Surrogate-model predictions

Calculations on a film of face-centered cubic Al(110) on tetragonal CdSnP₂(100) with ML-estimated r2SCAN+rVV10 (remark: this method failed a lab check: work of separation) yield a work of separation W_sep of 1.2 J m⁻².
With ML-estimated r2SCAN+rVV10, we obtain for a film of rhombohedral AgInO₂(011̄2) on cubic GeTe(100) a work of separation W_sep of 0.83 J m⁻².
Calculations on a film of half-Heusler YPtSb(110) on tetragonal MnF₂(100) with ML-estimated r2SCAN+rVV10 yield a work of separation W_sep of 1.4 J m⁻².
Calculations on a film of tetragonal MoO₂(101) on L12-ordered CuAu₃(111) with ML-estimated r2SCAN+rVV10 yield a work of separation W_sep of 1.87 J m⁻².
Calculations on a film of cubic GaSb(111)B on rhombohedral RbTbSe₂(0001) with ML-estimated r2SCAN+rVV10 yield a work of separation W_sep of 0.49 J m⁻².
With ML-estimated r2SCAN+rVV10, we obtain for P-3m1 Ba3MgNb2O9(11-20) on Pm-3m K3AuO(110) a work of separation W_sep of 0.85 J m⁻².
Calculations on a film of cubic Ge(111) on monoclinic Zn₃Mo₂O₉(001) with ML-estimated r2SCAN+rVV10 yield a work of separation W_sep of 1.14 J m⁻².
Calculations on a film of pyrochlore Bi₂Ru₂O₇(110) on cubic LuRh₂(110) with ML-estimated r2SCAN+rVV10 yield a work of separation W_sep of 3.5 J m⁻².
With ML-estimated r2SCAN+rVV10, we obtain for Pb(111) on Mo-ended MoB2(0001) (rhombohedral MoB2 structure) (remark: this method has passed no lab check, and failed one on pairs that react) a work of separation W_sep of 2.52 J m⁻².
Calculations on C2/m NbTe2(20-1) on C2/m ZnV2O6(201) with ML-estimated r2SCAN+rVV10 (remark: this method failed a lab check: work of separation) yield a work of separation W_sep of 0.33 J m⁻².
With ML-estimated r2SCAN+rVV10, we obtain for a film of cubic TiCoSb(110) on monoclinic Gd₃BiO₃(100) a work of separation W_sep of 2.19 J m⁻².
With ML-estimated r2SCAN+rVV10, we obtain for a film of orthorhombic NiGe(011) on tetragonal Nb₅Si₃(110) a work of separation W_sep of 3.39 J m⁻².
Calculations on a film of WC-type ZrTe(101̄0) on hexagonal BN(0001) with ML-estimated r2SCAN+rVV10 (remark: this method failed a lab check: work of separation) yield a work of separation W_sep of 0.34 J m⁻².
Calculations on Cmcm LaRh(010) on I4/mmm SnF4(001) with ML-estimated r2SCAN+rVV10 (remark: this method failed a lab check: work of separation) yield a work of separation W_sep of 3.97 J m⁻².
Calculations on a film of hexagonal Pd₂Ge(112̄1) on cubic TaIr₃(111) with ML-estimated r2SCAN+rVV10 yield a work of separation W_sep of 3.73 J m⁻².
Calculations on a film of CsCl-type HoRh(100) on A15 Nb₃Te(110) with ML-estimated r2SCAN+rVV10 yield a work of separation W_sep of 4.54 J m⁻².
Calculations on Fm-3m Ag(100) on I4/mmm Rb2CaH4(001) with ML-estimated r2SCAN+rVV10 (remark: this method failed a lab check: work of separation) yield a work of separation W_sep of 0.47 J m⁻².
Calculations on a film of hexagonal Si₃N₄(101̄0) on cubic PbTiO₃(100) with ML-estimated r2SCAN+rVV10 yield a work of separation W_sep of 2.42 J m⁻².
With ML-estimated r2SCAN+rVV10, we obtain for a film of tetragonal Ta₂Ni(110) on cubic Ni₃Ge(111) a work of separation W_sep of 5.26 J m⁻².
With ML-estimated r2SCAN+rVV10, we obtain for a film of orthorhombic CaSO₄(100) on trigonal SrMg₂N₂(0001) a work of separation W_sep of 0.68 J m⁻².
Calculations on a film of hexagonal Mg(101̄0) on cubic BAs(110) with ML-estimated r2SCAN+rVV10 (remark: this method failed a lab check: work of separation) yield a work of separation W_sep of 1.58 J m⁻².
Calculations on a film of body-centered cubic Mo(100) on tetragonal SrGa₄(103) with ML-estimated r2SCAN+rVV10 yield a work of separation W_sep of 3.16 J m⁻².
With ML-estimated r2SCAN+rVV10, we obtain for a film of tetragonal FePt(100) on NaCl-type NaI(100) (remark: this method failed a lab check: work of separation) a work of separation W_sep of 0.72 J m⁻².
Calculations on a film of NaCl-type PaN(100) on cubic C(110) with ML-estimated r2SCAN+rVV10 (remark: this method failed a lab check: work of separation) yield a work of separation W_sep of 3.82 J m⁻².